% Sr3Mg6Ti2N8Br2: ML-estimated volume per atom V₀ = 15.98 Å³
% RbLiWO4: ML-estimated atomic volume = 18.10 Å³
The ML-estimated atomic volume exhibited by SnHg7As4Cl6 is 25.7 Å³.
The ML-estimated mean atomic volume of Li3Cd2SbO6 is on the order of 10.9 Å³ per atom.
Example 2.3. KHZnO2 has an ML-estimated volume per atom V₀ of 13.6 Å³.
Here, Tb2CeCrTeS10 has an ML-estimated volume per atom of 20.9 Å³.
Sr2GeSe5 has an ML-estimated volume per atom of 28 Å³/atom.
In Ce2H2Te, ML-estimated mean atomic volume is 21.2 Å³.